Estimated by a model fitted to DFT

ML-predicted r²SCAN+rVV10 predicts that Fm-3m NaI(100) on a Cmcm BaZnOS(010) substrate has a work of separation of 0.3 J/m².
ML-predicted r²SCAN+rVV10 gives Fm-3m Cu(100) on Immm Sr2PdO3(001) (remark: this method failed a lab check: work of separation) a work of separation of 0.9 J/m².
ML-predicted r²SCAN+rVV10 predicts that Pnma Ru2Si(100) on a Fd-3m NdPt2(110) substrate has a work of separation of 3.94 J/m².
ML-predicted r²SCAN+rVV10 gives Pm-3m TbHg(110) on a Pnma Ca2Ge(011) substrate (remark: this method failed a lab check: work of separation) a work of separation of 1.46 J/m².
ML-predicted r²SCAN+rVV10 gives I41/a SrMoO4(001) on a F-43m SiGe(110) substrate a work of separation of 0.74 J/m².
ML-predicted r²SCAN+rVV10 gives P42/mnm RuO2(100) on a Pm-3m ScPt3(110) substrate a work of separation of 2.81 J/m².
ML-predicted r²SCAN+rVV10 gives I-42d ZnGeAs2(101) on a Cmc21 BaZnF4(010) substrate a work of separation of 0.35 J/m².
ML-predicted r²SCAN+rVV10 predicts that P-6m2 NbN(10-10) on a P6/mmm BaAg5(10-10) substrate has a work of separation of 1.83 J/m².
ML-predicted r²SCAN+rVV10 predicts that Cmcm CaTi2O4(010) on I41md NbAs(101) has a work of separation of 2.22 J/m².
ML-predicted r²SCAN+rVV10 gives P63/mmc Hf(10-11) on a R-3m Ba3As2O8(0001) substrate (remark: this method failed a lab check: work of separation) a work of separation of 0.74 J/m².
ML-predicted r²SCAN+rVV10 predicts that Si2N2O(110) covered by Pt(111) (remark: this method failed its lab check) has a work of separation of 1.93 J/m².
ML-predicted r²SCAN+rVV10 gives ScB2(10−11) covered by Re(0001) (remark: this method has passed no lab check, and failed one on pairs that react) a work of separation of 3.89 J/m².
ML-predicted r²SCAN+rVV10 gives I4/mcm W2B(211) on an Im-3m W(100) substrate a work of separation of 5.96 J/m².
ML-predicted r²SCAN+rVV10 gives Fm-3m Ag(111) on a F-43m BN(100) substrate (remark: this method failed a lab check: work of separation) a work of separation of 1.1 J/m².
ML-predicted r²SCAN+rVV10 gives P63/mmc ZrNi3(10-10) on a Fm-3m Cu(110) substrate a work of separation of 3.75 J/m².
ML-predicted r²SCAN+rVV10 predicts that P21/c LaTaO4(001) on P63/m Si3N4(10-10) has a work of separation of 2.14 J/m².
ML-predicted r²SCAN+rVV10 gives Pm-3m LuPd(100) on P63/mmc Hf(10-10) a work of separation of 3.65 J/m².
ML-predicted r²SCAN+rVV10 predicts that Pm-3m ThTe(110) on Pm-3m Fe4N(111) has a work of separation of 2.71 J/m².
ML-predicted r²SCAN+rVV10 predicts that Fm-3m Rh(111) on a Fd-3m LaNi2(100) substrate has a work of separation of 3.86 J/m².
ML-predicted r²SCAN+rVV10 gives F-43m LiAlGe(110) on a Pnma CaZrO3(001) substrate a work of separation of 1.75 J/m².
ML-predicted r²SCAN+rVV10 predicts that P63/mmc AuSn(0001) on R-3c Cr2O3(0001) (remark: this method failed a lab check: work of separation) has a work of separation of 1.41 J/m².
ML-predicted r²SCAN+rVV10 predicts that Fm-3m Au(100) on F-43m AlSb(111)B (remark: this method failed a lab check: work of separation) has a work of separation of 1.87 J/m².
ML-predicted r²SCAN+rVV10 predicts that P6/mmm YCu5(0001) on a Pm-3m FeNi3(111) substrate has a work of separation of 3.86 J/m².
ML-predicted r²SCAN+rVV10 gives Cmce Ga(001) on Fm-3m Cu(110) a work of separation of 2.57 J/m².
ML-predicted r²SCAN+rVV10 predicts that P63/mcm Hf5Al3N(10-11) on Fm-3m CoSi2(111) has a work of separation of 3.15 J/m².
ML-predicted r²SCAN+rVV10 predicts that Fm-3m Co2FeAl(100) on Pnma TiB(210) has a work of separation of 4.4 J/m².
ML-predicted r²SCAN+rVV10 gives P63/mmc RhTe(10-11) on I4/mmm MoSi2(110) a work of separation of 3.01 J/m².
ML-predicted r²SCAN+rVV10 predicts that Pnma PtSi(101) on a Pnma GdScO3(100) substrate (remark: this method failed a lab check: work of separation) has a work of separation of 1.41 J/m².
ML-predicted r²SCAN+rVV10 gives P63/mmc Os(0001) on P-6m2 WC(11-20) a work of separation of 5.1 J/m².
ML-predicted r²SCAN+rVV10 predicts that Im-3m Ta(110) on a Pnma SrZrO3(001) substrate (remark: this method failed a lab check: work of separation) has a work of separation of 2.28 J/m².
ML-predicted r²SCAN+rVV10 gives Pbcn W2C(010) on a P6/mmm ThIr5(11-21) substrate a work of separation of 5.58 J/m².
ML-predicted r²SCAN+rVV10 predicts that Fm-3m HgF2(110) on a P42/mnm Bi2MgO6(110) substrate has a work of separation of 1.05 J/m².